Estimated by a model fitted to DFT

formula  functional  remark  W_sep [J/m^2]
MnIr(110) on top of CuCrO2(1-102)  surrogate r²SCAN+rVV10  this method failed a lab check: work of separation  2
P6/mmm CoSn(20-21) on Pm-3n Mo3Ge(100)  surrogate r²SCAN+rVV10  -  3.51